Surrogate-model predictions

estimated HSE06 run on cubic In2O3, nearest-neighbor pair of Na substituting for In and Be replacing an In atom finished: neutral complex dissociation energy = 1.68 eV
ML-estimated HSE06 run on cubic BN, 1NN complex of Na at a site normally held by B with one Cu atom in an interstitial position finished: complex binding energy, Na_B(-2) + Cu_i(+1) → Na_B–Cu_i(-1) = 2.62 eV
ML-estimated HSE06 run on wurtzite AlN, complex of calcium on the aluminum site and interstitial chromium finished: binding energy in the neutral charge state = 3.84 eV
ML-estimated HSE06 run on C (space group Fd-3m), complex of substitutional Fe on the C site and a single O interstitial at nearest-neighbour separation finished: binding energy for all-neutral constituents = 2.27 eV
ML-HSE06 run on α-Al2O3, V_Al-V_Al pair finished: binding energy (positive if they attract) (v_Al(-1) + v_Al(0) → v_Al–v_Al(-1)) = 1.37 eV
surrogate HSE06 run on hexagonal La2O3, complex of the F interstitial and the C-on-O substitution at nearest-neighbour separation finished: binding energy in the neutral charge state = 3.18 eV
estimated r2SCAN run on LiTaO3 (space group R3c), Fe on interstitial sites carrying total charge +3, rhombohedral finished: migration energy = 2.16 eV
ML-predicted r2SCAN run on fluorite CaF2, Pd(i) [0] finished: migration barrier = 0.72 eV
surrogate HSE06 run on rhombohedral perovskite LaAlO3, Cu_i-Cu_i complex finished: binding energy associated with Cu_i(+2) + Cu_i(+3) → Cu_i–Cu_i(+5) = -0.67 eV
estimated HSE06 run on beta-Ga2O3, missing gallium atom next to a lithium interstitial finished: binding energy (positive if they attract) (v_Ga(-3) + Li_i(+1) → v_Ga–Li_i(-2)) = 2.84 eV
ML-predicted HSE06 run on romarchite (SnO), Fe_Sn-Zr_Sn complex finished: Fermi-level-dependent binding energy at the conduction band's bottom = 0.12 eV
surrogate DFT (r2SCAN) run on gallium phosphide (GaP), migration of the vanadium interstitial, charge state +2 finished: migration barrier = 1.45 eV
ML-predicted HSE06 run on monoclinic ZrO2 (space group P21/c), In_Zr-Na_i complex (remark: shallow levels aren't counted) finished: transition level above valence band (0/-2) = 5.19 eV
ML-predicted HSE06 run on 3C-SiC, complex of nitrogen in place of one carbon atom and an antimony atom occupying a carbon site finished: complex binding energy with E_F at mid-gap = -0.29 eV
surrogate HSE06 run on cuprite (Cu2O), P_Cu substitutional defect as a nearest neighbour of P occupying one O site (remark: shallow levels aren't counted) finished: ε(0/-1) measured down from the conduction band edge = 0.23 eV
estimated HSE06 run on HfZrO4 (space group Pc), C on O's site next to S on O's site, an ordered alloy finished: equilibrium binding energy at the conduction band's bottom = 0.07 eV